Surrogate-model predictions

crystal  functional  remark  work of separation [J m⁻²]
tetragonal TiSb$_2$(112)/foordite SnNb$_2$O$_6$(100) interface  ML-r2SCAN+rVV10  this method failed a lab check: work of separation  0.97
hexagonal Nb$_3$S$_4$(11-20)/monoclinic MoO$_2$(100) interface  ML-r2SCAN+rVV10  -  0.63
cubic TaN(100)/rhombohedral GeTe(11-20) interface  ML-r2SCAN+rVV10  this method failed a lab check: work of separation  1.17
cubic Laves phase YRh$_2$(110)/cubic RbI(110) interface  ML-r2SCAN+rVV10  this method failed a lab check: work of separation  0.8
β-TeO$_3$(01-12)/SiO$_2$(001) (P4$_1$2$_1$2) interface  ML-r2SCAN+rVV10  -  3.32
CuAu(101) coating on layered boron nitride-structured BN(0001)  ML-r2SCAN+rVV10  this method failed its lab check  0.44
face-centered cubic Pd(110)/cubic NaCl(100) interface  ML-r2SCAN+rVV10  this method failed a lab check: work of separation  0.83
P-31m PbSb2O6(10-11) on P-1 HfZrO4(101) [baddeleyite (-101)]  ML-r2SCAN+rVV10  -  1.99
Ta(110) on NbB(111) (CrB structure)  ML-r2SCAN+rVV10  this method has passed no lab check, and failed one on pairs that react  5.05
Fm-3m HfN(100) on P4/nmm CaHI(001)  ML-r2SCAN+rVV10  this method failed a lab check: work of separation  0.47
Fe(110) on Sr2TiO4(001) (K2NiF4 structure)  ML-r2SCAN+rVV10  this method failed a lab check: a work of adhesion's change between two substrates  1.12
P63/mmc Zn(0001) on Fm-3m Li2Se(111)  ML-r2SCAN+rVV10  this method failed a lab check: work of separation  0.45